Surrogate-model predictions

CuZn(110) on NbN(001) (rock salt structure)
functional: ML-r2SCAN+rVV10
remark: this method has passed no lab check, and failed one on pairs that react
work of interfacial separation per unit area: 1.8 J m-2

rhombohedral Pd20Te7(11-20) covered by TaN(10-10) (P-62m)
functional: ML-r2SCAN+rVV10
interface separation energy: 3.2 J m-2

α-Li3N(10-10) covered by cubic SrTiO3(110)
functional: ML-r2SCAN+rVV10
interface separation energy: 0.9 J m-2

tetragonal Ba2SnO4(001) covered by cubic Ar(100)
functional: ML-r2SCAN+rVV10
interface separation energy: 0.1 J m-2

I4/mmm MoSi2(110) on Fm-3m LiBr(100)
functional: ML-r2SCAN+rVV10
remark: this method failed a lab check: work of separation
interface separation energy: 0.6 J m-2

CsCl-type ErMg(110) covered by tetragonal WB(001)
functional: ML-r2SCAN+rVV10
interface separation energy: 3.4 J m-2

AgMg(110) on a NbB(010) (CrB structure) substrate
functional: ML-r2SCAN+rVV10
remark: this method has passed no lab check, and failed one on pairs that react
work of interfacial separation per unit area: 2.6 J m-2

rhombohedral RbLaS2(0001) covered by tetragonal Y2BiO2(103)
functional: ML-r2SCAN+rVV10
remark: this method failed a lab check: work of separation
interface separation energy: 0.2 J m-2

hexagonal CrSb(10-10) covered by hexagonal Ru2B3(10-12)
functional: ML-r2SCAN+rVV10
interface separation energy: 2.5 J m-2

rhombohedral AlF3(01-12) covered by cubic K2PtCl6(100)
functional: ML-r2SCAN+rVV10
interface separation energy: 0.2 J m-2

P21 HfZrO4(10-2) [ferroelectric hafnia (210)] on R-3 ZnTiO3(10-14)
functional: ML-r2SCAN+rVV10
interface separation energy: 1.4 J m-2

tetragonal PdHg(111) covered by cubic HfW2(100)
functional: ML-r2SCAN+rVV10
interface separation energy: 4.1 J m-2

cubic ScPdSb(100) covered by C11b TaNi2(112)
functional: ML-r2SCAN+rVV10
remark: this method failed a lab check: work of separation
interface separation energy: 3.1 J m-2

Pm-3m TaIr3(100) on I4/mcm Cr5B3(101)
functional: ML-r2SCAN+rVV10
interface separation energy: 5.9 J m-2

cubic InAs(111)A covered by tetragonal WSi2(110)
functional: ML-r2SCAN+rVV10
remark: this method failed a lab check: work of separation
interface separation energy: 1.7 J m-2

I4/mmm TiGa3(112) on I4/m Hf5Te4(100)
functional: ML-r2SCAN+rVV10
interface separation energy: 1.1 J m-2

cubic ScNiBi(110) covered by antifluorite Ir2P(110)
functional: ML-r2SCAN+rVV10
remark: this method failed a lab check: work of separation
interface separation energy: 2.7 J m-2

tetragonal AgYTe2(001) covered by face-centered cubic Rh(100)
functional: ML-r2SCAN+rVV10
remark: this method failed a lab check: work of separation
interface separation energy: 2.4 J m-2

cubic ScPt(110) covered by trigonal TiTe2(0001)
functional: ML-r2SCAN+rVV10
interface separation energy: 1.4 J m-2

cubic Rb2S(110) covered by orthorhombic LaRhO3(001)
functional: ML-r2SCAN+rVV10
interface separation energy: 1 J m-2

F-43m LiZnP(110) on I-4 ZnAl2Te4(100)
functional: ML-r2SCAN+rVV10
interface separation energy: 0.3 J m-2

Fm-3m Na2Te(110) on P42/n Ag4SiO4(111)
functional: ML-r2SCAN+rVV10
interface separation energy: 1.1 J m-2

Fm-3m Co(111) on Pm-3m FeNi3(111)
functional: ML-r2SCAN+rVV10
interface separation energy: 5.2 J m-2

HfO2(011) (Pbca) covered by monoclinic Lu2WO6(100)
functional: ML-r2SCAN+rVV10
interface separation energy: 2.1 J m-2